These calculated values have been blurred a little, so none is exact

monoclinic ZrO2 (P21/c), V_O defect in the first coordination shell of F substituting for O by approximate HSE06 => energy gain upon F_O(+1) + v_O(+2) → F_O–v_O(+3) -0.19 eV
Ru, Cr(Ru) diffusing via V(Ru), hcp by approximate r2SCAN => migration enthalpy (in all three dimensions) 2.1 eV
α-Al2O3, nearest-neighbor pair of a V_Al vacancy and substitutional Mg on the Al sublattice by approximate HSE06 (remark: Mg_Al–v_Al can rearrange into a lower defect) => -1/-2 level relative to the VBM 1.63 eV
Sc2O3, Pt on interstitial sites with charge 0, bixbyite by approximate r2SCAN => migration barrier (in all three dimensions) 1.39 eV
hexagonal La2O3 (P-3m1), O vacancy paired with the O vacancy by approximate HSE06 => binding energy of the -4 complex 0.28 eV
wurtzite AlN (P63mc), Hf_Al-Zr_Al complex by approximate HSE06 => binding energy for Hf_Al(+1) + Zr_Al(+1) → Hf_Al–Zr_Al(+2) -0.7 eV
SnO2 (P42/mnm), interstitial Sb atom, q = +3, rutile by approximate r2SCAN => hopping barrier for long-range diffusion (along [1 -1 0]) 1.51 eV
HfZrO4 (Pc), Al_Hf substitution next to a magnesium atom occupying a hafnium site, an ordered alloy by approximate HSE06 (remark: the host may rearrange around Al_Hf–Mg_Hf(+1); a lower state of Al_Hf–Mg_Hf(+1) may be missing; the host may rearrange around Mg_Hf(+1); a lower state of Mg_Hf(+1) may be missing) => energy gain upon Al_Hf(0) + Mg_Hf(+1) → Al_Hf–Mg_Hf(+1) 1.57 eV